Learned estimates of DFT results for possibly hypothetical materials:

CaMgTaO4F [C2/c] | ML-DFT-r2SCAN | mh: 4.8 mₑ
HgZn3Te4 [P-43m] | ML-DFT-r2SCAN | clamped-ion permittivity ε∞ computed with the r2SCAN functional: 8.9
Zn5PoTe2Se2 [C2/m] | ML-DFT-r2SCAN | shear modulus G: 22.6 GPa
Mg3La on Ga2AsSb(001) | ML-DFT-r2SCAN | areal energy density of the interface: -1.08 J m⁻²
Te20.3Si10Ti3O66.7 glass | ML-r2SCAN with HSE06's shift (remark: a learned potential made the glass; this method failed a lab check) | predicted optical band gap (Tauc): 3.69 eV
PrYO3 [Pnma], (001) surface | ML-DFT-r2SCAN | γ_surf: 1.26 J m⁻²
AgAlSiTe4 [I-4] | ML-r2SCAN and r2SCAN+rVV10 | low-frequency dielectric constant: 10.4
Ni2Sn3O8 [P63mc] | an ML model of an optimally tuned hybrid with spin-orbit coupling | predicted electronic band gap: 3.42 eV
(010)-oriented Ag3Ga2Ge4 surface [Pmmn] | ML-DFT-r2SCAN | electron work function: 4.42 eV
amorphous Si75La25 oxynitride with 9% N | ML-DFT-r2SCAN (remark: a learned potential made the glass) | predicted gap with tail states: 3.84 eV
monolayer ZrSe2 on Os(0001) | ML-r2SCAN+rVV10 | Wad (unrelaxed): 1.47 J m⁻²
Si/Si0.9375Ge0.0625 on Ge(110) | ML-HSE06 + spin-orbit coupling (remark: this method failed a lab check) | CBM of the second layer relative to the first layer: 0.03 eV
Pnma MoO3(100) on P31c Ge3N4(10-10) | ML-r2SCAN+rVV10 with HSE06 band edges | VBM of the film relative to the substrate: -2.02 eV
YScSiNi2C [Immm] | ML-DFT-r2SCAN | predicted electronic band gap: 0.00 eV
Si17.1B15.5Ba7.1O51.9N8.4 glass | ML-r2SCAN with HSE06's shift (remark: a learned potential made the glass; this method failed a lab check) | predicted optical band gap (Tauc): 5.67 eV
La2V2Sn2WO15 [Pbca] | ML-DFT-r2SCAN | direction-averaged coefficient of linear thermal expansion (CLTE) at 300 K: 5.4 ppm/K
Ba2CoN2 [I4/mmm] | ML-DFT-r2SCAN | conduction-band effective mass: 1.72 mₑ
NaxAg1−xNbO3 (x = 0.5)/NaSbO3 heterojunction on a (001) KTaO3 substrate | an ML model of a dielectric-dependent hybrid + spin-orbit coupling (remark: this method failed a lab check) | VBM of the first layer relative to the second layer: 1.16 eV
TaNb3Ru2 [Cmmm], (041) surface | ML-DFT-r2SCAN | γ_surf: 2.81 J m⁻²
monolayer α-In2Se3 (octahedral In down) on Rh(111) | ML-r2SCAN+rVV10 with HSE06 band edges (remark: this method failed a lab check) | Schottky barrier height for electrons: -0.31 eV
Li48.5Al12.1O33.5N5.9 glass | ML-r2SCAN with HSE06's shift (remark: a learned potential made the glass; this method failed a lab check) | predicted optical band gap (Tauc): 4.29 eV
SrCuO2 [P4/mmm], calculated at 300 K | ML-DFT-r2SCAN | lattice thermal conductivity κ_pure of isotopically pure material: 9.5 W/m·K
(001)-oriented SrP4 surface [P2_1/c], from the bulk band edges | ML-DFT-HSE06 | ionization potential (IP): 4.00 eV
LaCuSb2 [P4/nmm] | ML-DFT-r2SCAN | shear modulus G: 32.6 GPa
Sr6Mn2NiSb7O24 [P-1], at 300 K | ML-r2SCAN+U | lattice thermal conductivity κ_pure of isotopically pure material: 2.67 W/m·K
(110)-oriented Zr9TiIn2 surface [P4/mmm] | an ML model of the study of adsorption in HSE06 (starting from r2SCAN's structures) | Ead of S using HSE06: -3.84 eV
a-Tm0.9B0.1O1.5 on Si | ML-r2SCAN with hybrid band edges (remark: a learned potential made the glass; this method failed a lab check; 4f levels left out) | CBM of the insulator relative to the semiconductor: 1.80 eV
LiSr3OsO6 [R-3c], Cl on O's site | ML-DFT-HSE06 (remark: further charges may be stable) | trap level Et − Ev (+1/0): 1.94 eV
Ag2HgGeS4 [I-4] | ML-DFT-r2SCAN | clamped-ion permittivity ε∞ computed with the r2SCAN functional: 7.69
BaxPb1−xTiO3 (x = 0.5)/La0.5Bi0.5Sc0.5In0.5O3 heterojunction on a (001) KTaO3 substrate | an ML model of a dielectric-dependent hybrid + spin-orbit coupling (remark: this method failed a lab check) | CBM of the second layer relative to the first layer: 1.48 eV
GaP1−xSbx (x = 0.625)/GaAs heterojunction on a (001) InP substrate | ML-HSE06 + spin-orbit coupling (remark: this method failed a lab check) | CBM of the second layer relative to the first layer: -0.47 eV
InTe glass | ML-r2SCAN+rVV10 (remark: a learned potential made the glass) | formation energy per atom (E_form): -0.34 eV/atom